crystal  theory  remark  work of separation (WoS) [J m⁻²]
Pmmn Ag3Sn(001) on Fm-3m RbF(100), fit 2  ML-r²SCAN+rVV10  this method failed a lab check  0.33
Si(111) covered by GdNbO4(22-1)  ML-r²SCAN+rVV10  this method failed a lab check  1.76
cubic HfO2(110) covered by SnTe(110)  ML-r²SCAN+rVV10  this method failed a lab check  0.74
AlInN2(100) [wurtzite (11-20)] covered by 6H SiC(0001)B  ML-r²SCAN+rVV10  this method failed a lab check  3.49
Ba2ZnO3(001) covered by TaC(100)  ML-r²SCAN+rVV10  this method failed a lab check  1.23
Ba2SnO4(001) covered by Al(100)  ML-r²SCAN+rVV10  this method failed a lab check  0.85
PbTe(110) covered by Ba2TiSi2O8(100), coincidence cell 2  ML-r²SCAN+rVV10  this method failed a lab check  0.53
MnSb(10-10) covered by LaPd3(100)  ML-r²SCAN+rVV10  this method failed a lab check  2.51
KO(111) covered by ThTe(110)  ML-r²SCAN+rVV10  this method failed a lab check  1.54
Pt3Si(11-1) covered by Mo2C(101)  ML-r²SCAN+rVV10  this method failed a lab check  4.23
NiPS3(001) covered by rhombohedral MoS2(0001)  ML-r²SCAN+rVV10  this method failed a lab check  0.28
P-31c Ti3O(0001) on Fd-3m TiW(111) [bcc (111)]  ML-r²SCAN+rVV10  this method failed a lab check  4.67
Li2S(111) covered by TiAl(101)  ML-r²SCAN+rVV10  this method failed a lab check  0.55
Cmcm Pd3Te2(010) on P42/nmc HfO2(100)  ML-r²SCAN+rVV10  this method failed a lab check  1.00
P4/mbm YB4(100) on Pmmm KAuO2(010)  ML-r²SCAN+rVV10  this method failed a lab check  1.80
CaCrO4(101) covered by Hf3Si2(110)  ML-r²SCAN+rVV10  this method failed a lab check  3.81
P21/m MoTe2(001) on P63/mmc Al5C3N(0001), fit 2  ML-r²SCAN+rVV10  this method failed a lab check  0.44
TlCl(110) covered by CsPbCl3(110), coincidence cell 2  ML-r²SCAN+rVV10  this method failed a lab check  0.38
P42/mnm TaO2(100) on I4/mmm SrGa4(101)  ML-r²SCAN+rVV10  this method failed a lab check  1.15
Fm-3m HfN(100) on Pna21 ZnGeN2(100)  ML-r²SCAN+rVV10  this method failed a lab check  2.75
ZnSe2(110) covered by Cs2HgO2(001)  ML-r²SCAN+rVV10  this method failed a lab check  0.23
ThOTe(001) covered by LaOBr(001)  ML-r²SCAN+rVV10  this method failed a lab check  0.33
CaCrO4(100) covered by Ti2InN(0001)  ML-r²SCAN+rVV10  this method failed a lab check  4.04
BaO2(001) covered by Mn2Au(001)  ML-r²SCAN+rVV10  this method failed a lab check  3.92